Machine-learning estimates, not calculations

Compound; Space group; System; Functional; Result
θ-Al2O3; C2/m; Si on Al's site next to interstitial C; ML-estimated HSE; E_bind for Si_Al• + Cᵢ• → (Si_Al-Cᵢ)•• (positive means attraction) -0.44 eV
monoclinic zirconia; -; manganese–chlorine defect pair (Mnᵢ–Clᵢ); estimated HSE; E_bind for Clᵢ′ + Mnᵢ′ → (Clᵢ-Mnᵢ)′′ (positive means attraction) 0.29 eV
monoclinic hafnium oxide; -; vacancy–aluminum defect pair (V_Hf–Al_Hf); ML-HSE; E_bind for Fermi level at the host's own trapped hole's level (positive means attraction) 0.15 eV
α-quartz silica; -; scandium–germanium defect pair (Sc_Si–Ge_Si); estimated HSE; E_bind for Ge_Si× + Sc_Si• → (Ge_Si-Sc_Si)• (positive means attraction) 0.17 eV
4H-silicon carbide; P6₃mc, #186; oxygen–tellurium defect pair (Oᵢ–Te_Si); surrogate HSE; E_bind for Te_Si× + Oᵢ× → (Te_Si-Oᵢ)× (positive means attraction) 1.9 eV
monoclinic ordered Hf₀.₅Zr₀.₅O₂; Pc, #7; lithium–silicon defect pair (Liᵢ–Si_Hf), ordered alloy phase; ML-predicted HSE; E_bind for Si_Hf′′ + Liᵢ• → (Si_Hf-Liᵢ)′ (positive means attraction) 1.18 eV
c-silicon; -; carbon–phosphorus defect pair (Cᵢ–P_Si); ML-estimated HSE; E_bind for P_Si• + Cᵢ′ + e⁻ → (P_Si-Cᵢ)′ (positive means attraction) 1.11 eV
C; Fd-3m; Si on C's site next to interstitial Co; surrogate HSE; E_bind for neutral defects (positive means attraction) 0.13 eV